Surrogate-model predictions

At the ML-predicted HSE06 level, one Cu atom in an interstitial position paired with an empty Hf lattice site at nearest-neighbour distance in baddeleyite-type HfO2 (remark: shallow levels aren't counted) shows a +2/+1 thermodynamic level below the CBM of 4.75 eV. At the ML-predicted HSE06 level, O on N's site next to interstitial Mn in h-BN (remark: shallow levels aren't counted) shows a E_C − ε(+3/+2) of 4.86 eV. According to ML-HSE06, the N_i defect and a single Sc atom replacing Al on neighbouring sites in rhombohedral LaAlO3 (remark: shallow levels aren't counted) has a transition level below conduction band (0/-1) of 2.73 eV. According to estimated HSE06, Sn occupying one Si site and Sn on the Si sublattice side by side in β-Si3N4 (remark: shallow levels aren't counted) has a depth of the 0/-2 level below the CBM of 1.67 eV. At the ML-predicted HSE06 level, the As_Al-Mg_Al complex in α-Al2O3 (remark: shallow levels aren't counted) shows an energy of the +1/-1 transition below the conduction band bottom of 3.81 eV. At the ML-estimated HSE06 level, a N_i interstitial beside an extra, interstitial Li atom in 4H-SiC (remark: shallow levels aren't counted) shows a transition level below conduction band (+1/0) of 2.06 eV. At the ML-HSE06 level, a single Si atom replacing Se and Re occupying one W site side by side in 2H-WSe2 in P63/mmc (remark: shallow levels aren't counted) shows a charge transition level (0/-1) below the conduction band minimum of 0.75 eV. At the estimated HSE06 level, Nb at a site normally held by Si next to substitutional F on the O site in low quartz (SiO2) (remark: shallow levels aren't counted) shows a distance of the +1/0 level below the conduction band of 3.68 eV. According to estimated HSE06, the Al_In substitutional defect and substitutional Re on the In site side by side in bixbyite In2O3 (remark: shallow levels aren't counted) has a +3/+2 level below the conduction band minimum of 0.61 eV. At the ML-HSE06 level, the nearest-neighbour configuration of Nb at a site normally held by Ga and substitutional Li on the Ga site in β-Ga2O3 (remark: shallow levels aren't counted) shows a ε(+1/0) measured down from the conduction band edge of 3.3 eV. At the ML-predicted HSE06 level, the nearest-neighbour pair of Pd substituting for C and the Cu-on-C substitution in diamond (remark: shallow levels aren't counted) shows a 0/-1 thermodynamic level below the CBM of 3.08 eV. At the ML-estimated HSE06 level, a nearest-neighbor pair of Nb on the Al site and a B_Al substitution in wurtzite AlN in P63mc (remark: shallow levels aren't counted) shows a CBM-referenced depth of ε(+1/0) of 1.83 eV. According to ML-estimated HSE06, a complex of Co on the Si site and S on the Si site in zinc-blende SiGe (an ordered alloy) (remark: shallow levels aren't counted) has a 0/-1 level below the conduction band minimum of 0.13 eV. According to ML-estimated hybrid DFT (HSE06), a complex of interstitial vanadium and an Al-for-Ga substitution in GaN (gallium nitride) (remark: shallow levels aren't counted) has a (+2/+1) thermodynamic transition level below the conduction band edge of 1.09 eV. At the estimated HSE06 level, Zr substituting for Y directly beside B substituting for Y in bixbyite Y2O3 (remark: shallow levels aren't counted) shows a transition level below conduction band (-1/-2) of 0.21 eV.